crystal & symmetry & method & G [GPa] \\
\hline
MoZn$_{3}$Rb$_{2}$CO$_{8}$ & P6$_{3}$mc & ML-r2SCAN+rVV10 & 24.5 \\
SrYSi$_{3}$ & Cmmm & ML-r2SCAN meta-GGA & 47.6 \\